Estimated by a model fitted to DFT

[surrogate r2SCAN+rVV10] P63/mmc AuSn(10-10) on Pnma PdGe(111): separation work = 1.9 J/m2
[surrogate r2SCAN+rVV10] δ-NbN(100)/hexagonal lanthanum(0001) junction: separation work = 2.3 J/m2
[surrogate r2SCAN+rVV10] Ta2AlC(0001)/erbium antimonide (100) junction: separation work = 2.6 J/m2
[surrogate r2SCAN+rVV10] calcium(110)/V3Ge(110) junction: separation work = 2.2 J/m2
[surrogate r2SCAN+rVV10] titanium carbide (100)/cesium auride (110) junction (remark: this method failed a lab check: work of separation): separation work = 0.7 J/m2
[surrogate r2SCAN+rVV10] Fm-3m TiN(100) on C2/m TaAs2(20-1): separation work = 1.3 J/m2
[surrogate r2SCAN+rVV10] palladium ditelluride (0001)/CuAl(001) junction: separation work = 1.5 J/m2
[surrogate r2SCAN+rVV10] antimony(01-15)/FeAl6(001) junction: separation work = 1.3 J/m2
[surrogate r2SCAN+rVV10] bismuth phosphate (10-10)/calcium sulfate (100) junction: separation work = 0.9 J/m2
[surrogate r2SCAN+rVV10] CaPtO3(011)/RuAl2(001) junction: separation work = 2.8 J/m2
[surrogate r2SCAN+rVV10] W(110) on LaGaO3(100) (orthorhombic perovskite structure) (remark: this method failed a lab check: a work of adhesion's change between two substrates): ideal work of separation (W_sep) = 2.4 J/m2
[surrogate r2SCAN+rVV10] hafnium nitride (100)/CZTSe(100) junction (remark: this method failed a lab check: work of separation): separation work = 1.5 J/m2
[surrogate r2SCAN+rVV10] cobalt aluminide (110)/strontium pyroniobate (010) junction (remark: this method failed a lab check: work of separation): separation work = 0.9 J/m2
[surrogate r2SCAN+rVV10] titanium diboride (10-12)/iron platinum (100) junction: separation work = 4.2 J/m2
[surrogate r2SCAN+rVV10] Nb4N5(100)/Sr4As2O(101) junction (remark: this method failed a lab check: work of separation): separation work = 1.2 J/m2
[surrogate r2SCAN+rVV10] YPt2(110)/vanadium(110) junction: separation work = 4.5 J/m2
[surrogate r2SCAN+rVV10] TbMg(110)/Ge2ON2(100) junction (remark: this method failed a lab check: work of separation): separation work = 3.7 J/m2
[surrogate r2SCAN+rVV10] Pm-3m ThRh3(111) on P63/mmc BaAgSb(0001) (remark: this method failed a lab check: work of separation): separation work = 0.9 J/m2
[surrogate r2SCAN+rVV10] titanium hydride (101)/gallium phosphide (100) junction (remark: this method failed a lab check: work of separation): separation work = 1.7 J/m2
[surrogate r2SCAN+rVV10] YbIn(110)/yttrium diboride (10-11) junction: separation work = 2.2 J/m2
[surrogate r2SCAN+rVV10] MgAl2C2(0001)/calcium hexafluoroplatinate (01-12) junction: separation work = 2 J/m2
[surrogate r2SCAN+rVV10] bismuth triiodide (01-12)/LaAsTe(001) junction: separation work = 0.8 J/m2
[surrogate r2SCAN+rVV10] cesium azide (100)/calcium iodide (0001) junction: separation work = 0.2 J/m2
[surrogate r2SCAN+rVV10] titanium monosilicide (210)/CsCuO(100) junction (remark: this method failed a lab check: work of separation): separation work = 1.5 J/m2
[surrogate r2SCAN+rVV10] scandium trialuminide (110)/zirconium trisulfide (001) junction (remark: this method failed a lab check: work of separation): separation work = 1.8 J/m2
[surrogate r2SCAN+rVV10] MgAu(111)/AuSn(10-11) junction: separation work = 1.9 J/m2
[surrogate r2SCAN+rVV10] I41/amd YSi2(001) on Pnma Ir2Si(001): separation work = 4.1 J/m2
[surrogate r2SCAN+rVV10] YGe(111)/copper(100) junction: separation work = 2.4 J/m2
[surrogate r2SCAN+rVV10] Fm-3m ThGe(100) on Pm-3m LuMg(100): separation work = 2.2 J/m2
[surrogate r2SCAN+rVV10] pentamolybdenum trisilicide (100)/silver hexafluorotantalate (001) junction (remark: this method failed a lab check: work of separation): separation work = 1.6 J/m2
[surrogate r2SCAN+rVV10] Zr2Ni(110)/cadmium telluride (111)B junction (remark: this method failed a lab check: work of separation): separation work = 2.3 J/m2
[surrogate r2SCAN+rVV10] indium monotelluride (100)/NbIr(101) junction: separation work = 1.9 J/m2